According to ML-r2SCAN meta-GGA, Ba4GaSnN2 in Amm2 (remark: probably metallic, and in good metals electrons carry most of the heat) has a κ_min of 0.40 W/m·K.
According to ML-r2SCAN meta-GGA, the Y-Rh-Al-In compound Y3RhAl3In2 in No. 189 (remark: probably metallic, and in good metals electrons carry most of the heat) has a κ_min of 0.82 W/m·K.
According to ML-r2SCAN meta-GGA, InTiNbO6 in P42nm has a κ_min of 1.7 W/m·K.
According to ML-r2SCAN meta-GGA, V8GeAs7Rh8 in No. 123 (remark: probably metallic, and in good metals electrons carry most of the heat) has a κ_min of 1.1 W/m·K.
At the ML-r2SCAN meta-GGA level, the hafnium niobium carbide HfNb5C6 in No. 12 (remark: probably metallic, and in good metals electrons carry most of the heat) shows a κ_min of 2.0 W/m·K.
According to ML-r2SCAN meta-GGA, TiRhIrS in I-4m2 (remark: probably metallic, and in good metals electrons carry most of the heat) has a κ_min of 1.0 W/m·K.
According to ML-r²SCAN+rVV10, NiPSe4 in No. 12 (remark: probably metallic, and in good metals electrons carry most of the heat) has a κ_min of 0.56 W/m·K.
At the ML-r2SCAN meta-GGA level, the Zn-Co-Al compound ZnCo8Al2 in No. 12 (remark: probably metallic, and in good metals electrons carry most of the heat) shows a κ_min of 1.3 W/m·K.
At the ML-r2SCAN meta-GGA level, the silver ruthenium fluoride Ag2RuF8 in No. 12 shows a κ_min of 0.51 W/m·K.
According to ML-r2SCAN meta-GGA, the yttrium rhodium silver germanide YRhAgGe4 in No. 123 (remark: probably metallic, and in good metals electrons carry most of the heat) has a κ_min of 0.69 W/m·K.
At the ML-r2SCAN meta-GGA level, Ca3Ag3SiTa2 in No. 189 (remark: probably metallic, and in good metals electrons carry most of the heat) shows a κ_min of 0.58 W/m·K.
According to ML-r2SCAN meta-GGA, NdLa3 in R-3m (remark: probably metallic, and in good metals electrons carry most of the heat) has a κ_min of 0.28 W/m·K.